Estimates, from a fitted model

Columns: ML-estimated T_m [kelvins]; ML-estimated ΔH_f [eV/atom]; ML-estimated bulk modulus B [GPa]
monoclinic Cl4Sn (P21/c, #14) = 281 -1.1 7.6
BaF12Sb2 = 643 -2.8 22.0
In7Ru3 = 1266 -0.16 108
TmMn3 = 1542 -0.14 85
Ho2Te3 = 1831 -1.6 43.8
Ca0.6Sr0.4F2 = 1549 -4.2 75
BO3Rh = 1582 -1.8 209
AgAs2InSe6 = 790 -0.24 30.4
EuNi2 = 1372 -0.29 99
I6SnTl2 = 626 -0.55 14.7
cubic Na3Se (Fm-3m, #225) = 1067 -0.9 22.3
K2PbCl6 (potassium hexachloroplumbate) = 671 -1.5 13.5
FeRe = 2217 -0.01 293
SrCdSnS4 (Ama2) = 1269 -1.1 37.5
Cu17Lu2 = 1343 -0.14 122
Ca2CuF6 = 1431 -3.4 79